In place of calculations or measurements, all entries below give a machine-learned model's estimate of what the named method would yield. Some random noise has been added.

Note on Ag(001) on Al-terminated Ti₂AlN(0001) with 1.3e15 atoms/cm² of S between them (remark: this method has passed no lab check, and failed one on pairs that react): relaxed work of adhesion with surrogate r2SCAN+rVV10 is 1.03 J/m^2.
For reference, the surrogate hybrid DFT (HSE06) binding energy of the complex for neutral pair from neutral constituents (positive = bound) for a barium-on-silicon substitution next to a silver interstitial (Ba_Si–Agᵢ) in zinc-blende Si₀.₅Ge₀.₅ (an ordered alloy) is about 2.50 eV.
The surrogate DFT (r2SCAN) result for the impurity-modified work of separation of a layer of Os(0001) on a substrate of CaF₂(111) with N at 1/4 monolayer coverage sandwiched between them (remark: not checked against measurements) is 0.46 J/m^2.
Surrogate DFT (r2SCAN) puts the solute segregation energy (energy with the dopant at its preferred interface site less that with it in the semiconductor) for B at an interstitial site at the buried interface of In-covered Si(110) (remark: an idealized interface) at -3.1 eV.
For the binding energy (drop in energy from two distant neutral defects to one neutral pair) of substitutional S on the Se site with Ru at a site normally held by W as its nearest neighbour in single-layer WSe₂, surrogate hybrid DFT (HSE06) yields about 0.5 eV.
The work of separation (relaxed, with the impurity staying on whichever surface gives the lower energy) that surrogate DFT (r2SCAN) assigns to the Pt(111)/corundum-structured Al₂O₃(0001) boundary decorated with H at 11.5 atoms per nm² (remark: not checked against measurements) is 1.0 J/m^2.
In the surrogate hybrid DFT (HSE06) description of Cl on As's site next to Hf on Ga's site in zinc-blende GaAs (F-43m), the binding energy (positive if they attract) (between neutral defects) is 0.5 eV.
Turning to the interface between TiN(001) and TiSi-terminated Ti₅Si₃(0001) containing F at 0.37 monolayer coverage (remark: not checked against measurements), the surrogate DFT (r2SCAN) work of separation amounts to 0.8 J/m^2.
At the surrogate hybrid DFT (HSE06) level, the association energy (neutral defects, energy cost of separating the pair) for a Ru–vacancy defect pair (Ru(Hf)–V(Hf)) in HfSiO4 (I4_1/amd, tetragonal) is 2.5 eV.
For a single B atom replacing Si at an interface site in the TaGe₂ (CrSi2 type)/Si(110) stack (remark: an idealized interface), the solute segregation energy (energy with the dopant at its preferred interface site less that with it in the semiconductor) expected from surrogate DFT (r2SCAN) is about -0.8 eV.
The surrogate DFT (r2SCAN) data give the interface segregation energy (lowest-energy interface site minus semiconductor bulk site) for an extra F atom between lattice sites at the Nb₆C₅/Si(111) interface (remark: an idealized interface) as about -1.3 eV.
